- Fm-3m Ag(100) on Pnnm NiSb2(101): ML-r2SCAN+rVV10 (remark: this method failed a lab check) work per unit area to separate the interface into two free surfaces 1.59 J m-2
- hexagonal CdSe(10-10)/hexagonal Co(0001), lattice match 3: ML-r2SCAN+rVV10 (remark: this method failed a lab check) work per unit area to separate the interface into two free surfaces 1.58 J m-2
- orthorhombic AlO2H(100)/orthorhombic YCrO3(100): ML-r2SCAN+rVV10 (remark: this method failed a lab check) work per unit area to separate the interface into two free surfaces 1.61 J m-2
- cubic CsAu(110)/orthorhombic BaMgF4(010): ML-r2SCAN+rVV10 (remark: this method failed a lab check) work per unit area to separate the interface into two free surfaces 0.45 J m-2
- cubic CaO(100)/cubic AlSb(110): ML-r2SCAN+rVV10 (remark: this method failed a lab check) work per unit area to separate the interface into two free surfaces 0.65 J m-2
- orthorhombic NiGe(101)/tetragonal Ga2AsP(112) [zincblende (110)], lattice match 3: ML-r2SCAN+rVV10 (remark: this method failed a lab check) work per unit area to separate the interface into two free surfaces 1.65 J m-2
- P21/m TaSe3(10-1) on P-3m1 Pr2O2Se(0001): ML-r2SCAN+rVV10 (remark: this method failed a lab check) work per unit area to separate the interface into two free surfaces 0.39 J m-2
- rhombohedral RbHoS2(0001)/orthorhombic ZnSiN2(010): ML-r2SCAN+rVV10 (remark: this method failed a lab check) work per unit area to separate the interface into two free surfaces 0.26 J m-2
- tetragonal Cu2CdSnS4(001)/cubic SrTiO3(100): ML-r2SCAN+rVV10 (remark: this method failed a lab check) work per unit area to separate the interface into two free surfaces 0.79 J m-2
- rhombohedral CrCl3(0001)/cubic BaSnO3(100): ML-r2SCAN+rVV10 (remark: this method failed a lab check) work per unit area to separate the interface into two free surfaces 0.35 J m-2
- orthorhombic BaPd(010)/orthorhombic ZnCl2(010): ML-r2SCAN+rVV10 (remark: this method failed a lab check) work per unit area to separate the interface into two free surfaces 1.23 J m-2
- cubic NbRuSb(110)/tetragonal CuAlS2(101): ML-r2SCAN+rVV10 (remark: this method failed a lab check) work per unit area to separate the interface into two free surfaces 1.50 J m-2
- R-3m CaCN2(01-12) on Pm-3m LaSn3(100): ML-r2SCAN+rVV10 (remark: this method failed a lab check) work per unit area to separate the interface into two free surfaces 0.72 J m-2
- Pna21 ZnSiN2(100) on Fm-3m CeO2(110): ML-r2SCAN+rVV10 (remark: this method failed a lab check) work per unit area to separate the interface into two free surfaces 1.89 J m-2
- rhombohedral Zr3O(0001)/orthorhombic LaRhO3(100): ML-r2SCAN+rVV10 (remark: this method failed a lab check) work per unit area to separate the interface into two free surfaces 5.42 J m-2
- hexagonal NaO(0001)/triclinic Nb2Se9(010): ML-r2SCAN+rVV10 (remark: this method failed a lab check) work per unit area to separate the interface into two free surfaces 0.72 J m-2
- Pnma LaBO3(011) on Fm-3m DyH2(111): ML-r2SCAN+rVV10 (remark: this method failed a lab check) work per unit area to separate the interface into two free surfaces 0.93 J m-2
- P63/mmc WS2(0001) on Pnma SrIn2O4(001): ML-r2SCAN+rVV10 (remark: this method failed a lab check) work per unit area to separate the interface into two free surfaces 0.46 J m-2
- cubic V3Sb(111)/rhombohedral GeTe(11-20), lattice match 2: ML-r2SCAN+rVV10 (remark: this method failed a lab check) work per unit area to separate the interface into two free surfaces 3.03 J m-2
- hexagonal K3P(10-10)/cubic BaSnO3(110): ML-r2SCAN+rVV10 (remark: this method failed a lab check) work per unit area to separate the interface into two free surfaces 0.87 J m-2
- I-42m Cu2CdSnTe4(101) on P42/nmc ZrO2(001): ML-r2SCAN+rVV10 (remark: this method failed a lab check) work per unit area to separate the interface into two free surfaces 0.43 J m-2
- rhombohedral MoS2(0001)/α-W(110): ML-r2SCAN+rVV10 (remark: this method failed a lab check) work per unit area to separate the interface into two free surfaces 1.66 J m-2
- monoclinic GeS2(001)/anosovite-type Ta3N5(001): ML-r2SCAN+rVV10 (remark: this method failed a lab check) work per unit area to separate the interface into two free surfaces 0.48 J m-2
- body-centered cubic Mo(110)/tetragonal La2O2Te(101): ML-r2SCAN+rVV10 (remark: this method failed a lab check) work per unit area to separate the interface into two free surfaces 1.13 J m-2
- tetragonal NbAs(101)/cubic Rb2O(111): ML-r2SCAN+rVV10 (remark: this method failed a lab check) work per unit area to separate the interface into two free surfaces 0.55 J m-2
- orthorhombic YGe3(001)/CsCl-type HoRh(111): ML-r2SCAN+rVV10 (remark: this method failed a lab check) work per unit area to separate the interface into two free surfaces 3.14 J m-2
- F-43m AlAs(111)A on R-3m CdCl2(0001): ML-r2SCAN+rVV10 (remark: this method failed a lab check) work per unit area to separate the interface into two free surfaces 0.30 J m-2
- Fd-3m Ti2C(100) on Cmc21 Ca3Ti2O7(100), fit 2: ML-r2SCAN+rVV10 (remark: this method failed a lab check) work per unit area to separate the interface into two free surfaces 2.25 J m-2
- cubic SnTe(100)/rhombohedral RbTmS2(10-14): ML-r2SCAN+rVV10 (remark: this method failed a lab check) work per unit area to separate the interface into two free surfaces 0.50 J m-2
- P-421c Pd4S(001) on P-421m BaTe3(001): ML-r2SCAN+rVV10 (remark: this method failed a lab check) work per unit area to separate the interface into two free surfaces 2.24 J m-2
- F-43m ZnTe(110) on I-42d LiScTe2(110): ML-r2SCAN+rVV10 (remark: this method failed a lab check) work per unit area to separate the interface into two free surfaces 0.54 J m-2
- cubic CdSe(111)A/2H delafossite AgAlO2(10-10): ML-r2SCAN+rVV10 (remark: this method failed a lab check) work per unit area to separate the interface into two free surfaces 0.62 J m-2